Task: estimate the ML-r²SCAN+rVV10 with HSE06 band edges result for monolayer GeSe on VSe2 (remark: this method failed a lab check).
Answer: electron barrier 1.68 eV

Task: estimate the ML-r²SCAN+rVV10 with HSE06 band edges result for single-layer MoSSe (Se side down) contacted by arsenic(0001) (remark: this method failed a lab check).
Answer: electron barrier 0.66 eV

Task: estimate the ML-r²SCAN+rVV10 with HSE06 band edges result for single-layer palladium disulfide contacted by hafnium ditelluride (remark: this method failed a lab check).
Answer: electron barrier 0.87 eV

Task: estimate the ML-r²SCAN+rVV10 with HSE06 band edges result for single-layer palladium diselenide contacted by tungsten disilicide (110) (remark: this method failed a lab check).
Answer: electron barrier 0.87 eV

Task: estimate the ML-r²SCAN+rVV10 with HSE06 band edges result for single-layer zirconium nitride chloride contacted by PtTe (remark: this method failed a lab check).
Answer: electron barrier 0.29 eV

Task: estimate the ML-r²SCAN+rVV10 with HSE06 band edges result for single-layer zirconium nitride chloride contacted by titanium nitride (100) (remark: this method failed a lab check).
Answer: electron barrier -0.04 eV

Task: estimate the ML-r²SCAN+rVV10 with HSE06 band edges result for single-layer lead iodide contacted by zirconium silicon sulfide (remark: this method failed a lab check).
Answer: electron barrier 0.59 eV

Task: estimate the ML-r²SCAN+rVV10 with HSE06 band edges result for single-layer hafnium diselenide contacted by gold(100) (remark: this method failed a lab check).
Answer: electron barrier 0.27 eV

Q: What does ML-r²SCAN+rVV10 with HSE06 band edges give for single-layer WSSe (Se side down) contacted by titanium nitride (100) (remark: this method failed a lab check)?
A: The electron barrier is 0.27 eV.

Task: estimate the ML-r²SCAN+rVV10 with HSE06 band edges result for single-layer germanium selenide contacted by ruthenium(10-10) (remark: this method failed a lab check).
Answer: electron barrier 0.67 eV

Q: What does ML-r²SCAN+rVV10 with HSE06 band edges give for single-layer molybdenum diselenide contacted by tantalum nitride (110) (remark: this method failed a lab check)?
A: The electron barrier is 0.57 eV.

Task: estimate the ML-r²SCAN+rVV10 with HSE06 band edges result for single-layer MoSSe (Se side down) contacted by iridium ditelluride (remark: this method failed a lab check).
Answer: electron barrier 1.16 eV

Q: What does ML-r²SCAN+rVV10 with HSE06 band edges give for single-layer hafnium diselenide contacted by PtTe (remark: this method failed a lab check)?
A: The electron barrier is 0.26 eV.

Task: estimate the ML-r²SCAN+rVV10 with HSE06 band edges result for single-layer gallium selenide contacted by zirconium carbide (100) (remark: this method failed a lab check).
Answer: electron barrier 0.51 eV

Task: estimate the ML-r²SCAN+rVV10 with HSE06 band edges result for monolayer antimonene on Pt(110) (remark: this method failed a lab check).
Answer: electron barrier 0.96 eV

Q: What does ML-r²SCAN+rVV10 with HSE06 band edges give for single-layer zirconium diselenide contacted by zirconium silicon telluride (remark: this method failed a lab check)?
A: The electron barrier is 0.28 eV.

Task: estimate the ML-r²SCAN+rVV10 with HSE06 band edges result for monolayer antimonene on TaC(100) (remark: this method failed a lab check).
Answer: electron barrier 0.45 eV

Q: What does ML-r²SCAN+rVV10 with HSE06 band edges give for monolayer TiS3 on TiS2 (remark: this method failed a lab check)?
A: The electron barrier is 0.88 eV.

Task: estimate the ML-r²SCAN+rVV10 with HSE06 band edges result for single-layer MoSi2N4 contacted by gallium(010) (remark: this method failed a lab check).
Answer: electron barrier 0.79 eV

Q: What does ML-r²SCAN+rVV10 with HSE06 band edges give for monolayer PdSe2 on Ta(110) (remark: this method failed a lab check)?
A: The electron barrier is 1.17 eV.

Q: What does ML-r²SCAN+rVV10 with HSE06 band edges give for single-layer zirconium nitride chloride contacted by vanadium diselenide (remark: this method failed a lab check)?
A: The electron barrier is 0.60 eV.

Q: What does ML-r²SCAN+rVV10 with HSE06 band edges give for single-layer tin monosulfide contacted by vanadium disulfide (remark: this method failed a lab check)?
A: The electron barrier is 1.83 eV.

Task: estimate the ML-r²SCAN+rVV10 with HSE06 band edges result for single-layer palladium disulfide contacted by vanadium nitride (100) (remark: this method failed a lab check).
Answer: electron barrier 0.43 eV

Q: What does ML-r²SCAN+rVV10 with HSE06 band edges give for single-layer MoSi2N4 contacted by tantalum nitride (110) (remark: this method failed a lab check)?
A: The electron barrier is -0.01 eV.